At the ML-RPBE level, the (110) surface of ScRu2OsGeSi3 (P21) shows an adsorption energy of C by RPBE of 2.3 eV. According to ML-DFT-r2SCAN, La3Fe3Ga8 (Immm) has a resistivity at 300 K of 102 μΩ cm. At the ML-r2SCAN+D4 level, the (0001) surface of NbSeTe (P-3m1) shows a work function of 5.1 eV. According to ML-r2SCAN on a learned potential's paths, germanium vacancy migration in ScGe$_{2}$ (P6/mmm) (path: the easiest) has a migration barrier of 0.2 eV.